These calculated values have been blurred a little, so none is exact

orthorhombic HfO2 (hafnium(IV) oxide) in Pca2_1, Mg–Mg defect pair (Mg_Hf–Mg_Hf) by approximate DFT-HSE06 (remark: the host may rearrange around Mg_Hf–Mg_Hf(0); the host may rearrange around Mg_Hf(0)) → binding energy (positive if they attract) (Mg_Hf(0) + Mg_Hf(0) → Mg_Hf–Mg_Hf(0)) 1.55 eV
bixbyite diindium trioxide, Mo–N defect pair (Mo_In–N_O) by approximate DFT-HSE06 → transition level above valence band (+2/+1) 2.29 eV